Neither calculated nor measured, every value below is a machine-learned model's estimate of what the named method would find. Some random noise has been added.

If ML-r2SCAN+rVV10 is used for an overlayer of Sn(100) on Mo2N(100) (anti-anatase structure) with B at a dose of 7.9e14 cm^-2 at the buried interface (remark: this method has passed no lab check, and failed one on pairs that react), the resulting film-substrate work of separation (including relaxation, with the impurity remaining on the surface where it is more stable) is about 1.76 J/m².
If ML-r2SCAN is used for SiO2(100) (rutile structure) coated with Mo(110), with 1.0e15 Cl atoms per square centimetre at the boundary (remark: not checked against measurements), the resulting relaxed interfacial work of separation is about 0.1 J/m².
In the ML-r2SCAN description of NaF(001) (rock salt structure) coated with In(101), with 0.67 ML of Al at the boundary (remark: not checked against measurements), the relaxed separation work is 0.5 J/m2.
The ML-r2SCAN+rVV10 result for the interfacial work of separation (both surfaces relaxed, impurity retained by the one that binds it more strongly) of a film of Nb(110) on Ta-ended TaN(0001) (tungsten carbide structure) with 2.1 atoms/nm² of Cl at the interface (remark: this method has passed no lab check, and failed one on pairs that react) is about 3.51 J/m².
Turning to a layer of Cu(111) on a substrate of In2O3(0001) (corundum structure) with 0.38 ML of Cl sandwiched between them (remark: not checked against measurements), the ML-r2SCAN work of separation (relaxed, with the impurity staying on whichever surface gives the lower energy) amounts to 0.1 J/m².
